Surrogate-model predictions (not simulated directly)

Q: What does ML-r2SCANh give for C15H16N4O (space group P-1, No. 2)?
A: The net spin moment is 0.00 μB/atom.

Task: estimate the ML-r2SCAN+U result for In2 Nb1 Sn12 Ta1 V2 (space group P1, No. 1).
Answer: net spin moment 0.00 μB/atom